Rough figures, taken from calculations and perturbed at random

approximate HSE06 gives In occupying one Si site paired with one In atom in place of a host Si atom at nearest-neighbour distance in silicon an energy of the 0/-1 transition above the valence band top of 0.66 eV.
approximate HSE06 predicts that O occupying one C site next to an interstitial N atom in 4H-SiC (remark: O_C–N_i(+1) can rearrange into a lower defect; O_C–N_i(0) can rearrange into a lower defect; O_C–N_i can rearrange into a lower defect) has a ε(+1/0) − E_V of 2.19 eV.
approximate HSE06 gives S on O's site next to Sn on Si's site in α-quartz SiO2 (remark: the host may rearrange around S_O–Sn_Si(-1)) a 0/-1 level relative to the VBM of 5.88 eV.
approximate HSE06 gives the 1NN complex of the Sn-on-Hf substitution with an empty O lattice site in baddeleyite-type HfO2 a thermodynamic charge transition level (-1/-2) from the valence band of 5.34 eV.
approximate HSE06 gives C on Ga's site next to interstitial F in wurtzite GaN (remark: C_Ga–F_i(+2) can rearrange into a lower defect; C_Ga–F_i can rearrange into a lower defect) a thermodynamic charge transition level (+2/+1) from the valence band of 0.56 eV.
approximate HSE06 gives Ge on Ga's site next to Zn on Ga's site in beta-Ga2O3 [C2/m] a position of the +1/0 level above the VBM of 0.41 eV.
approximate HSE06 gives P at a site normally held by S paired with P occupying one S site at nearest-neighbour distance in 2H-MoS2 (remark: P_S–P_S(-1) has its parts in two layers; P_S–P_S(-2) has its parts in two layers) a transition level above valence band (-1/-2) of 0.03 eV.
approximate HSE06 gives substitutional Hf on the La site immediately neighbouring one Al atom in place of a host La atom in hexagonal La2O3 [P-3m1] a (+1/-1) level measured from the valence band maximum of 5.06 eV.
approximate HSE06 gives Sr on Hf's site next to Ta on Hf's site in HfZrO4 [Pc] (an ordered alloy) (remark: some electrons of Sr_Hf–Ta_Hf(-5) may be the host's own; Sr_Hf–Ta_Hf(-5) may not be converged) a thermodynamic -3/-5 level above the valence band of 4.78 eV.